At the ML-DFT-r2SCAN level, Au₆Ta₅ (P1, triclinic) shows a negative of the ratio of the real to the imaginary part of the permittivity at 633 nm of 0.1.
According to ML-DFT-r2SCAN, YNiRh₄ (Cmcm, orthorhombic) has a negative of the ratio of the real to the imaginary part of the permittivity at 633 nm of 0.5.
At the ML-DFT-r2SCAN level, InZnPd (R-3, rhombohedral) shows a negative of the ratio of the real to the imaginary part of the permittivity at 633 nm of 0.5.
At the ML-DFT-r2SCAN level, CuPd₂Se₂ (Ibam, orthorhombic) shows a negative of the ratio of the real to the imaginary part of the permittivity at 633 nm of 0.3.
At the ML-DFT-r2SCAN level, La5Au4Ga (P4/mmm) shows a negative of the ratio of the real to the imaginary part of the permittivity at 633 nm of 0.4.
At the ML-DFT-r2SCAN level, Y26MgGa5Ag6 (P4mm) shows a negative of the ratio of the real to the imaginary part of the permittivity at 633 nm of 0.2.
At the ML-DFT-r2SCAN level, Pd3Mg2Zn (P-3m1) shows a negative of the ratio of the real to the imaginary part of the permittivity at 633 nm of 1.1.
According to ML-r2SCAN+rVV10, V₃S₂ (Aem2, orthorhombic) has a negative of the ratio of the real to the imaginary part of the permittivity at 633 nm of 0.0.
According to ML-DFT-r2SCAN, Mg₂HfZn₈ (C2/m, monoclinic) has a negative of the ratio of the real to the imaginary part of the permittivity at 633 nm of 0.3.
At the ML-DFT-r2SCAN level, Mg₆PtSn₅ (Cmmm, orthorhombic) shows a negative of the ratio of the real to the imaginary part of the permittivity at 633 nm of 1.0.
According to ML-DFT-r2SCAN, Cu3SnAu2 (P4/mmm) has a negative of the ratio of the real to the imaginary part of the permittivity at 633 nm of 1.2.
At the ML-DFT-r2SCAN level, CaOsZr₁₁ (C2/m, monoclinic) shows a negative of the ratio of the real to the imaginary part of the permittivity at 633 nm of 0.1.